Machine-learning estimates, not calculations

ML-HSE06 gives a complex of magnesium at a gallium site and molybdenum at a gallium site in wurtzite GaN (remark: shallow levels aren't counted) a +2/+1 level, VBM-referenced of 1.23 eV.
estimated HSE06 predicts that substitutional B on the Zn site in the first coordination shell of one La atom in place of a host Zn atom in ZnTe (space group F-43m) (remark: shallow levels aren't counted) has a +2/0 thermodynamic level (from VBM) of 1.72 eV.
surrogate HSE06 predicts that the nearest-neighbour pair of Ti on the Al sublattice and Mn at an interstitial site in corundum (Al2O3) (remark: shallow levels aren't counted) has a transition level for -1/-2 relative to the VBM of 7.72 eV.
ML-predicted HSE06 predicts that substitutional F on the Se site with an interstitial Mn atom as its nearest neighbour in 2H-WSe2 (remark: shallow levels aren't counted) has a ε(+2/+1) − E_V of 0.78 eV.
ML-estimated HSE06 predicts that Na at an interstitial site directly beside substitutional N on the O site in InGaZnO4 (space group P2/m) (an ordered alloy) (remark: shallow levels aren't counted) has a location of ε(+1/0) above the valence band edge of 1.52 eV.
ML-HSE06 predicts that the Sr-on-Ge substitution paired with the N-on-O substitution at nearest-neighbour distance in tetragonal GeO2 (remark: shallow levels aren't counted) has a -1/-2 thermodynamic level (from VBM) of 1.84 eV.
ML-HSE06 predicts that B at a site normally held by Ge next to Ca at a site normally held by Ge in germanium (remark: shallow levels aren't counted) has a (-1/-3) level measured from the valence band maximum of 0.59 eV.
ML-estimated HSE gives interstitial vanadium complexed with interstitial Be in m-hafnium oxide (remark: shallow levels aren't counted) an E(1+/2+) - E_VBM of 3.99 eV.
estimated HSE06 predicts that the Cl_O-W_La pair in hexagonal La2O3 (remark: shallow levels aren't counted) has a +1/0 level, VBM-referenced of 4.25 eV.
estimated HSE06 hybrid DFT predicts that As on O's site next to interstitial vanadium (V, which isn't a vacancy) in beta-Ga2O3 (space group C2/m) (remark: shallow levels aren't counted) has a transition level (6+/7+) above Ev of 0.28 eV.
ML-predicted HSE06 predicts that a complex of an Al atom occupying a Si site and Na in place of one Hf atom in hafnon, HfSiO4 (remark: shallow levels aren't counted) has a transition level above valence band (-3/-4) of 2.36 eV.
ML-HSE06 gives As at an O site paired with a W atom occupying a Zr site in monoclinic ZrO2 (remark: shallow levels aren't counted) a transition level above valence band (+7/+5) of 1.46 eV.